Calculated results with some random noise added

crystal, case, theory, result
polar orthorhombic HfO2, N on O's site next to Y on Hf's site, approximate HSE06, transition level above valence band (+1/0) 2.15 eV
C, "B atom at an interstitial site, q = -1, diamond-cubic, unpaired electrons: 2", approximate r2SCAN, migration energy (in all three dimensions) 3.72 eV